Estimated by a model fitted to DFT

{"formula": "film of P-3m1 Ag2F (10-10) on C2/m TaSb2 (10-1)", "xc": "surrogate r²SCAN+rVV10", "work of separation (WoS) [J/m^2]": 1.01}
{"formula": "film of Pm-3m TaIr3 (100) on P63/mmc Ti (10-10)", "xc": "surrogate r²SCAN+rVV10", "work of separation (WoS) [J/m^2]": 5.99}
{"formula": "Au (111) in contact with B-terminated AlB2 (0001)", "xc": "surrogate r²SCAN+rVV10", "remark": "this method has passed no lab check, and failed one on pairs that react", "interfacial cleavage energy [J/m^2]": 2.09}
{"formula": "film of Pnma PtGe (101) on Fm-3m Ir (100)", "xc": "surrogate r²SCAN+rVV10", "work of separation (WoS) [J/m^2]": 3.91}
{"formula": "P63/mmc Ru(10-11) on P6/mmm FeSn(20-21)", "xc": "surrogate r²SCAN+rVV10", "work of separation (WoS) [J/m^2]": 3.99}
{"formula": "Fd-3m LiGa(111) on F-43m CdS(111)B", "xc": "surrogate r²SCAN+rVV10", "remark": "this method failed a lab check: work of separation", "work of separation (WoS) [J/m^2]": 1.23}
{"formula": "film of Fm-3m ZrB12 (111) on F-43m ZnTe (111)B", "xc": "surrogate r²SCAN+rVV10", "remark": "this method failed a lab check: work of separation", "work of separation (WoS) [J/m^2]": 0.89}
{"formula": "P63/mmc Ru(10-10) on P-4m2 AlInP2(100) [zincblende (110)]", "xc": "surrogate r²SCAN+rVV10", "remark": "this method failed a lab check: work of separation", "work of separation (WoS) [J/m^2]": 3.17}
{"formula": "film of Pm-3n V3Sn (100) on Fm-3m Al (100)", "xc": "surrogate r²SCAN+rVV10", "work of separation (WoS) [J/m^2]": 2.84}
{"formula": "film of P63/mcm Nb5N6 (0001) on Fd-3m LuRh2 (111)", "xc": "surrogate r²SCAN+rVV10", "work of separation (WoS) [J/m^2]": 4.5}
{"formula": "C2/c LiTa3O8(010) on Pnma SrCaSi(100)", "xc": "surrogate r²SCAN+rVV10", "work of separation (WoS) [J/m^2]": 1.58}
{"formula": "film of Cmcm DyCl3 (021) on P21/m PbTi3O7 (001)", "xc": "surrogate r²SCAN+rVV10", "work of separation (WoS) [J/m^2]": 0.31}
{"formula": "P63/mmc BN(0001) on R-3m YOF(01-12)", "xc": "surrogate r²SCAN+rVV10", "work of separation (WoS) [J/m^2]": 0.32}
{"formula": "film of R-3m B6O (10-11) on Cmce Bi2TeO6 (110)", "xc": "surrogate r²SCAN+rVV10", "work of separation (WoS) [J/m^2]": 2.95}
{"formula": "P-43m Cu3VSe4(100) on P4mm BaTiO3(100)", "xc": "surrogate r²SCAN+rVV10", "work of separation (WoS) [J/m^2]": 0.97}
{"formula": "film of Fm-3m Fe3Al (100) on Pm-3m RbGeI3 (100)", "xc": "surrogate r²SCAN+rVV10", "remark": "this method failed a lab check: work of separation", "work of separation (WoS) [J/m^2]": 1.19}
{"formula": "Pm-3m TiRe(110) on F-43m CdSe(110)", "xc": "surrogate r²SCAN+rVV10", "remark": "this method failed a lab check: work of separation", "work of separation (WoS) [J/m^2]": 2.34}
{"formula": "Pt(001) on NbSi2(11−21) (C40 structure)", "xc": "surrogate r²SCAN+rVV10", "remark": "this method has passed no lab check, and failed one on pairs that react", "interfacial cleavage energy [J/m^2]": 4.8}
{"formula": "film of R-3m PdCoO2 (01-12) on F-43m SiC (110)", "xc": "surrogate r²SCAN+rVV10", "remark": "this method failed a lab check: work of separation", "work of separation (WoS) [J/m^2]": 2.66}
{"formula": "film of Fm-3m TiN (100) on I4/mcm Ni2B (101)", "xc": "surrogate r²SCAN+rVV10", "work of separation (WoS) [J/m^2]": 2.36}
{"formula": "film of Fm-3m Co2MnSn (111) on Cmcm BaPd (010)", "xc": "surrogate r²SCAN+rVV10", "work of separation (WoS) [J/m^2]": 1.96}
{"formula": "film of Pna21 CdP2 (100) on P21/c Mg3P2O8 (011)", "xc": "surrogate r²SCAN+rVV10", "work of separation (WoS) [J/m^2]": 0.42}
{"formula": "film of P63/mmc Zr (0001) on Fm-3m HfN (100)", "xc": "surrogate r²SCAN+rVV10", "work of separation (WoS) [J/m^2]": 3.1}
{"formula": "film of Fd-3m Si (110) on Pnnm FeAs2 (010)", "xc": "surrogate r²SCAN+rVV10", "work of separation (WoS) [J/m^2]": 2.48}
{"formula": "I41md NbAs(103) on R-3m RbNdSe2(0001)", "xc": "surrogate r²SCAN+rVV10", "remark": "this method failed a lab check: work of separation", "work of separation (WoS) [J/m^2]": 0.36}
{"formula": "film of Fd-3m LaNi2 (111) on Im-3m K (110)", "xc": "surrogate r²SCAN+rVV10", "work of separation (WoS) [J/m^2]": 0.5}
{"formula": "film of P63/mmc Re (10-10) on Fm-3m Rh2P (111)", "xc": "surrogate r²SCAN+rVV10", "work of separation (WoS) [J/m^2]": 3.61}
{"formula": "Fm-3m Ni(100) on P4/nmm WO3(001)", "xc": "surrogate r²SCAN+rVV10", "remark": "this method failed a lab check: work of separation", "work of separation (WoS) [J/m^2]": 1.16}
{"formula": "Zn (0001) in contact with BiOCl (001)", "xc": "surrogate r²SCAN+rVV10", "remark": "this method failed a lab check: a work of adhesion's change between two substrates", "interfacial cleavage energy [J/m^2]": 0.27}
{"formula": "film of Imma Zn2SnO4 (100) [spinel (110)] on Fm-3m HfO2 (110)", "xc": "surrogate r²SCAN+rVV10", "work of separation (WoS) [J/m^2]": 2.45}
{"formula": "Pbcn Mo2C(010) on I4/mmm MoSi2(001)", "xc": "surrogate r²SCAN+rVV10", "work of separation (WoS) [J/m^2]": 4.14}
{"formula": "film of P63/m Si3N4 (10-10) on Ia-3 AgSbF6 (110)", "xc": "surrogate r²SCAN+rVV10", "work of separation (WoS) [J/m^2]": 1.89}